Approximate values: calculated results with some random noise added.

The donor level (+1/0) above Ev for a substitutional Cl impurity at the O site in baddeleyite (ZrO2), according to approximate HSE06, is 5.01 eV.
Based on approximate r2SCAN+rVV10 with HSE06 band edges, the n-type Schottky barrier height for the diamond-type C (111)/In (101) interface is estimated at about 3.81 eV.
Approximate r²SCAN predicts the intergranular segregation free energy for lithium in copper at 800 K to be -0.2 eV.
The approximate r²SCAN value of the lowest calculated energy vs. the NN pair (charge -2, separation 4.93 Å) for a substitutional P impurity at the Se site neighboring a substitutional P impurity at the Se site in 2H-WSe2 (remark: P_Se–P_Se(-2) has its parts in two layers) is about -0.14 eV.
Based on approximate r2SCAN+rVV10 with HSE06 band edges, the valence band offset ΔEv (positive if lower in CaI2) for a CaI2/MoSi2N4 heterobilayer (remark: this method failed a lab check: barrier for holes) is estimated at about 1.50 eV.
For a PtSeS/PtTeS heterobilayer, we find the approximate r2SCAN+rVV10 with HSE06 band edges conduction band offset ΔEc (positive if lower in PtTeS) to be about 0.9 eV.
Turning to Zr-vacancy-assisted migration of Zr-site Sn in monoclinic ZrO2 (charge state -4), the approximate r²SCAN three-dimensional diffusion barrier (upper limit) amounts to about 3.7 eV.
